# Predictions of a model fitted to DFT for known or invented materials (not simulated directly)

compound	symmetry	case	functional	remark	result
Rh4BiTe3	P63/mmc	-	ML-r2SCAN, quasi-harmonic to first order	-	mean linear thermal expansion at 300 K by r2SCAN 12.7 10⁻⁶/K
Be2Si2As3P	C2, #5	aluminum atom occupying a silicon lattice site	ML-r2SCAN with HSE06 band edges	further charges may be stable	transition level above valence band (0/-1) 0.04 eV
GaScO3	R32, #155	-	ML-r2SCAN meta-GGA	-	electronic permittivity 4.24
MgCdZn2Se4(102) surface	I-42m, #121	from the bulk band edges	ML-HSE06 hybrid DFT	-	ionization potential 6.44 eV
NaCl(001)–Au(001) interface	-	-	ML-r2SCAN+rVV10	this method failed a lab check	work of separation 0.43 J/m²
amorphous Mg48Al33Si19 oxide	-	-	ML-r2SCAN meta-GGA	a learned potential made the glass	formation energy -2.98 eV/atom
Y2MgIn(001) surface	P4/mmm, #123	-	ML-r2SCAN meta-GGA	-	surface energy 1.12 J/m2
GaTe monolayer supported on Cd(10-10)	-	-	ML-r2SCAN+rVV10 with HSE06 band edges	this method failed a lab check	electron barrier 0.53 eV